Estimated by a model fitted to DFT

According to ML-estimated r2SCAN+rVV10, LaPd$_{3}$(111) grown on InF$_{3}$(11-20) (remark: this method failed a lab check: work of separation) has a work of separation (WoS) of 1.64 J/m^2.
According to ML-estimated r2SCAN+rVV10, Cu$_{3}$Sn(100) grown on Cs$_{2}$O(0001) (remark: this method failed a lab check: work of separation) has a work of separation (WoS) of 0.5 J/m^2.
At the ML-estimated r2SCAN+rVV10 level, Al(111) grown on LaH$_{2}$(111) shows a work of separation (WoS) of 1.53 J/m^2.
According to ML-estimated r2SCAN+rVV10, MgCN$_{2}$(01-12) grown on LiF(100) has a work of separation (WoS) of 0.46 J/m^2.
At the ML-estimated r2SCAN+rVV10 level, Fd-3m Bi2Ru2O7(100) on Fm-3m Pd(111) shows a work of separation (WoS) of 1.75 J/m^2.
According to ML-estimated r2SCAN+rVV10, a film of Ba(110) on Hf-terminated SrHfO$_{3}$(010) (orthorhombic perovskite type) (remark: this method failed a lab check: a work of adhesion's change between two substrates) has an interfacial cleavage energy of 1.34 J/m^2.
According to ML-estimated r2SCAN+rVV10, CaPdF$_{6}$(11-20) grown on Ba$_{3}$V$_{2}$O$_{8}$(0001) has a work of separation (WoS) of 0.5 J/m^2.
According to ML-estimated r2SCAN+rVV10, P-3m1 CaZn2P2(0001) on R3m MoS2(0001) has a work of separation (WoS) of 0.35 J/m^2.